Approximate values: calculated results with some random noise added.

The approximate HSE06 + spin-orbit coupling value of the conduction band offset ΔE$_c$ (positive if lower in InAs$_{0.375}$P$_{0.625}$) for InAs$_{0.375}$P$_{0.625}$/InAs$_{0.75}$P$_{0.25}$, coherently strained to (001)-oriented InAs$_{0.375}$P$_{0.625}$ is about -0.26 eV.
For the chlorine–vacancy pair moving on the oxygen sublattice in rhombohedral lanthanum aluminium oxide (LaAlO$_3$) (R$\bar{3}$c, rhombohedral, charge state +3) (remark: The guest and the vacancy have formal charges of one sign, so they may repel, and be kept together only by the definition), we find the approximate HSE06 barrier to long-range migration in three dimensions to be about 0.99 eV.
Checked the approximate r2SCAN highest solute-jump saddle-point energy E$_{sp}$ for the tantalum–vacancy pair moving on the copper sublattice in cubic copper (Cu) (Fm$\bar{3}$m, fcc) and got 1.2 eV.
Modelling a v$_{\mathrm{O}}$-Si$_{\mathrm{Hf}}$ pair in monoclinic hafnium(IV) oxide with approximate HSE06, one finds that the E$_b$ (isolated defects minus complex) for neutral defects is about 1.05 eV.
At the approximate r2SCAN with HSE06 band edges level, the p-type barrier height for CaGe on GaN(10-10) (remark: this method failed its lab check) is 2.34 eV.
Within the approximate HSE06 approximation, the energy change on moving the impurity from bulk germanium to the interface for an interfacial Sb_Ge or Sb_Si defect in the Ge/Si(110) heterostructure (at a coverage of 1.59 × 10¹⁴ atoms cm⁻²) takes the value 0.00 eV.
Approximate r2SCAN+rVV10 with HSE06 band edges | the ScN(100)/tetragonal HfO$_2$(001) heterointerface | conduction band offset ΔE$_c$ (positive if lower in HfO$_2$) | about -1.82 eV
In the approximate dielectric-dependent hybrid + spin-orbit coupling description of β-Al$_{1.25}$In$_{0.5}$Ga$_{0.25}$O$_3$/β-Al$_{1.5}$In$_{0.25}$Ga$_{0.25}$O$_3$, coherently strained to (001)-oriented β-Ga$_2$O$_3$ (remark: this method failed a lab check: barrier for holes), the valence band offset ΔE$_v$ (positive if lower in β-Al$_{1.5}$In$_{0.25}$Ga$_{0.25}$O$_3$) is about 0.05 eV.
Turning to the Si/Si$_{0.75}$Ge$_{0.25}$(001) heterojunction with Br incorporated interstitially at the interface (at a coverage of 1.66 × 10¹⁴ atoms cm⁻²) (remark: the alloy is an ordered stand-in), the approximate r2SCAN energy change on moving the impurity from bulk silicon to the interface amounts to -0.10 eV.
[approximate HSE06] The E$_b$ (isolated defects minus complex) for n-type limit, E$_F$ = E$_c$ for Mg on Ti's site next to Sc on Ti's site in tetragonal SrTiO3 (I4/mcm) (remark: sensitive to the host's soft mode; the perfect host can distort, which the reference lacks) is about -0.14 eV.
What does approximate r2SCAN+rVV10 with HSE06 band edges give for the conduction band offset ΔE$_c$ (positive if lower in MoSi$_2$N$_4$) of 1L-PtS$_2$/1L-MoSi$_2$N$_4$? -1.2 eV.
The trap level E$_t$ − E$_v$ (2+/0) for a H$_{\mathrm{i}}$-P$_{\mathrm{C}}$ pair in 4H-carborundum (P6$_3$mc), according to approximate HSE06, is about 2.1 eV.
In the case of a Zr$_3$Au/SiGe(110) stack (remark: this method failed its lab check), the n-type barrier height from approximate r2SCAN with HSE06 band edges is 0.37 eV.
Approximate HSE06 predicts the E$_b$ (isolated defects minus complex) for (Sc$_{\mathrm{Hf}}$-Y$_{\mathrm{Hf}}$)$^{••}$ from Sc$_{\mathrm{Hf}}^{•}$ + Y$_{\mathrm{Hf}}^{•}$ for an Y$_{\mathrm{Hf}}$-Sc$_{\mathrm{Hf}}$ pair in monoclinic hafnium(IV) oxide (remark: the host may rearrange around Sc_Hf–Y_Hf(+2); the host may rearrange around Sc_Hf(+1); the host may rearrange around Y_Hf(+1)) to be 0.96 eV.
The approximate r2SCAN+rVV10 prediction for the work of separation W$_{sep}$ of Ru(0001) grown on Ta$_2$GaC(0001) is 6.2 J/m^2.
The approximate r2SCAN with HSE06 band edges number for the n-type barrier height of an IrSn$_2$/AlN(000$\bar{1}$) stack (remark: this method failed its lab check) is 2.55 eV.
